Machine-learning estimates for real and hypothetical materials:

| formula | space group | method | C33 [GPa] |
|---|---|---|---|
| Ta4V2CoPt | Ama2 | ML-DFT-r2SCAN | 403 |
| Sc14In3IrRu | I4/mmm | ML-DFT-r2SCAN | 111 |
| ThCo2Tl | Pmma | ML-DFT-r2SCAN | 126 |
| HfSnCu | I4mm | ML-DFT-r2SCAN | 181 |
| Mg3PdAl5 | P-62m | ML-DFT-r2SCAN | 119 |
| MnLiZrPt | Pmmm | ML-DFT-r2SCAN | 146 |
| WMg5 | P6_322 | ML-DFT-r2SCAN | 119 |
| SrLa2Ge4 | Immm | ML-DFT-r2SCAN | 117 |
| La3SiSn2Ge | P4/nmm | ML-DFT-r2SCAN | 106 |
| Y4Cu7SnPt2 | Immm | ML-DFT-r2SCAN | 155 |
| Bi5In2O12 | C2/m | ML-DFT-r2SCAN | 168 |
| Ca4ZrN4 | P2_1/c | ML-DFT-r2SCAN | 137 |
| La2AgSb4 | P-4m2 | ML-r2SCAN+rVV10 | 83 |
| Mg4As2O | I4mm | ML-r2SCAN+rVV10 | 132 |
| LiHg2 | Imma | ML-DFT-r2SCAN | 55 |
| CaY2Pd4Ga2 | C2/m | ML-r2SCAN+rVV10 | 133 |